Machine-learning estimates, not calculations

| formula | symmetry | system | theory | remark | result |
|---|---|---|---|---|---|
| rhombohedral perovskite LaAlO3 | - | Fe_Al-Ge_Al complex | ML-predicted HSE06 | shallow levels aren't counted | ε(+2/+1) referenced to the valence band edge 0.71 eV |
| SiGe, ordered as zinc blende (the real alloy is random) | - | missing silicon atom paired with a chromium interstitial | ML-HSE06 | shallow levels aren't counted | transition level above valence band (-1/-2) 0.9 eV |
| monoclinic HfO2 | P21/c | As on Hf's site next to Lu on Hf's site | estimated HSE06 | shallow levels aren't counted | -2/-4 ionization level above the VBM 5.08 eV |
| 4H-SiC | - | interstitial Be beside a Pd_Si substitution | surrogate HSE06 | shallow levels aren't counted | 0/-1 level relative to the VBM 2.92 eV |
| zinc-blende InP | - | oxygen atom at an interstitial site beside a Ga_P substitution | ML-HSE06 | shallow levels aren't counted | transition level for +1/0 relative to the VBM 0.6 eV |
| rutile SnO2 | P42/mnm | nearest-neighbour pair of the B_Sn substitutional defect and the O interstitial | surrogate HSE06 | shallow levels aren't counted | transition level for 0/-1 relative to the VBM 1.68 eV |
| bixbyite Sc2O3 | - | substitutional Na on the Sc site in the first coordination shell of Li at a site normally held by Sc | surrogate HSE06 | shallow levels aren't counted | position of the -1/-2 level above the VBM 1.42 eV |
| monoclinic ZrO2 | - | complex of barium in place of one zirconium atom and tantalum on the zirconium site | surrogate HSE06 | shallow levels aren't counted | transition level above valence band (+2/+1) 0.54 eV |
| hafnon, HfSiO4 | - | nearest-neighbour pair of Fe on the Hf sublattice and a single F interstitial | estimated HSE06 | shallow levels aren't counted | (0/-1) level measured from the valence band maximum 1.52 eV |
| InGaZnO4 | P2/m | Li on In's site next to Sn on Ga's site, an ordered alloy | ML-HSE06 | shallow levels aren't counted | 0/-1 charge-state transition energy above the VBM 0.78 eV |
| rock-salt MgO | - | C on Mg's site next to interstitial O | ML-estimated HSE06 | shallow levels aren't counted | E(0/-2) − E_VBM 4.85 eV |
| β-Si3N4 | - | complex of Ga at a Si site and a Si atom occupying a N site | estimated HSE06 | shallow levels aren't counted | E(0/-2) − E_VBM 3.89 eV |
| 2H-MoS2 | P63/mmc | Zn replacing a Mo atom next to an extra, interstitial O atom | ML-predicted HSE06 | shallow levels aren't counted | position of the 0/-1 level above the VBM 0.42 eV |
| α-quartz GeO2 | - | Co_i defect and the Li_i defect side by side | ML-HSE06 | shallow levels aren't counted | +2/0 level relative to the VBM 3.88 eV |
| bulk hexagonal BN | - | C on N's site next to Mg on B's site | surrogate HSE06 | shallow levels aren't counted | E(-1/-2) − E_VBM 4.22 eV |
| zinc-blende ZnS | - | Cl on S's site next to interstitial C | surrogate HSE06 | shallow levels aren't counted | 0/-1 level relative to the VBM 2.06 eV |
| silicon | - | single Li interstitial with substitutional S on the Si site as its nearest neighbour | surrogate HSE06 | shallow levels aren't counted | +1/0 ionization level above the VBM 1.05 eV |
| antiferrodistortive SrTiO3 | - | nearest-neighbour configuration of one F atom in an interstitial position and the K-on-Ti substitution | ML-HSE06 | shallow levels aren't counted | 0/-2 thermodynamic level (from VBM) 1 eV |
| diamond-cubic Ge | - | Bi_Ge substitutional defect and one C atom in an interstitial position side by side | ML-HSE06 | shallow levels aren't counted | 0/-1 level relative to the VBM 0.63 eV |
| wurtzite GaN | - | Ca_Ga-Te_N complex | surrogate HSE06 | shallow levels aren't counted | ε(+2/+1) above the valence band maximum 0.5 eV |
| zinc-blende ZnSe | - | N on Se's site next to Ni on Zn's site | ML-predicted HSE06 | shallow levels aren't counted | -1/-2 ionization level above the VBM 2.28 eV |
| monoclinic Ga2O3 | - | Mo_Ga-V_Ga pair | ML-HSE06 | shallow levels aren't counted | transition level above valence band (0/-1) 2.72 eV |
| wurtzite AlN | - | In_Al-S_N pair | ML-predicted HSE06 | shallow levels aren't counted | ε(+1/0) above the valence band maximum 5.02 eV |
| sinoite (Si2N2O) | - | nearest-neighbor pair of a hydrogen interstitial and molybdenum on the silicon site | estimated HSE06 | shallow levels aren't counted | -2/-3 level, VBM-referenced 6.5 eV |
| α-quartz SiO2 | - | complex of the Fe interstitial and the Si interstitial at nearest-neighbour separation | surrogate HSE06 | shallow levels aren't counted | -1/-2 thermodynamic level (from VBM) 7.7 eV |
| ZnTe | F-43m | Cl on Te's site next to Ti on Zn's site | ML-predicted HSE06 | shallow levels aren't counted | energy of the +1/0 transition above the valence band top 1.75 eV |
| hexagonal La2O3 | - | Mn_La-Y_La pair | ML-estimated HSE06 | shallow levels aren't counted | location of ε(-2/-3) above the valence band edge 5 eV |
| α-Al2O3 | - | nearest-neighbor pair of S substituting for O and substitutional Ge on the Al sublattice | ML-predicted HSE06 | shallow levels aren't counted | transition level above valence band (+5/+3) 0.09 eV |
| wurtzite BeO | - | vacant Be site in the first coordination shell of Cu at an interstitial site | estimated HSE06 | shallow levels aren't counted | transition level above valence band (+2/+1) 0.36 eV |
| C | Fd-3m | substitutional O on the C sublattice next to interstitial Ni | estimated HSE06 | shallow levels aren't counted | ε(-1/-2) referenced to the valence band edge 4.9 eV |
| zinc-blende GaP | - | nearest-neighbor pair of interstitial N and substitutional Li on the Ga sublattice | ML-HSE06 | shallow levels aren't counted | transition level for -1/-2 relative to the VBM 1.45 eV |
| tungstenite (tungsten disulfide) | P6$_{3}$/mmc | vanadium in an interstitial position complexed with substitutional Ca on the W site | estimated HSE06 | shallow levels aren't counted | transition level above valence band (+1/0) 0.1 eV |